{"compound": "bilayer of Fe₂Se₃", "method": "ML-r²SCAN+rVV10", "remark": "this method failed a lab check", "work of adhesion (W_ad) [J m⁻²]": 0.361}
{"compound": "orthorhombic PbBi₂S₄ (001) with a cubic MgAg (110) overlayer, coincidence cell 3", "method": "ML-r²SCAN+rVV10", "remark": "this method failed a lab check", "ideal work of separation (W_sep) [J m⁻²]": 1.04}